Neural-network predictions for known or invented materials (not calculations)

* tetragonal Ti5Si4 (001) contact to cubic GeTe (100): ML-r2SCAN+rVV10 with HSE06 band edges (remark: this method failed a lab check) barrier height ΦBn 0.39 eV
* Im-3m Ta(100) on Ia-3 Sc2O3(100): ML-r2SCAN+rVV10 with HSE06 band edges (remark: this method failed a lab check) barrier height ΦBn 1.10 eV